Estimated by a model fitted to DFT

{"formula": "HfSiO4", "sg": "I41/amd", "case": "In on Si's site next to interstitial C", "xc": "surrogate HSE", "complex binding energy for In_Si¹⁻ + Cᵢ¹⁺ ⇌ (In_Si–Cᵢ)⁰ (positive = bound) [eV]": 0.93}
{"formula": "InGaZnO₄", "sg": "P2/m", "case": "complex of substitutional Ca on the In site and substitutional Ca on the In site (Ca_In–Ca_In), atomically ordered alloy", "xc": "ML-estimated HSE", "complex binding energy for Ca_In⁰ + Ca_In⁰ ⇌ (Ca_In–Ca_In)⁰ (positive = bound) [eV]": 0.38}